Estimates, from a fitted model

compound | ML-estimated band gap energy [electron-volts]
NaLuF2S6 2.44
barium cadmium fluoride (Ba0.6Cd0.4F2) 7.05
iron gallium oxide (Fe1.72Ga0.28O3) 2.23
CdAs1.4P0.6O6 4.47
Na2Nb3.8Bi0.2Se4O19 3.45
Rb2Ba2.85Sr0.15V4O14 3.14
KAl2In2GeSb5 0.73
copper molybdenum oxide (Cu2Mo3O8) 0.56
rhombohedral Bi1.27Sb0.73Te2S (R-3m) 0.30
Ca4TeSe0.03S1.97 2.07
cadmium indium copper sulfide (Cd2InCuS4) 1.59
cesium potassium titanium selenide (CsK3TiSe4) 2.42
lanthanum tin sulfide (La2SnS5) 1.50
Al2BaSe3S 4.24
B4Si3O12 8.18
sodium rubidium bromide (Na0.6Rb0.4Br) 6.77
sodium lanthanum telluride (NaLaTe2) 2.33
GaY4SbSe9 1.44
SbP 0.82
barium europium erbium sulfide (BaEuErS3) 1.38
cadmium indium oxide (Cd0.88In0.12O) 2.62
Cu1.08Ag0.92ZnSnSe4 1.00
NaGa0.25Al0.75Ge3Se8 2.36
hexagonal Ga4SiC4 (P63mc) 2.06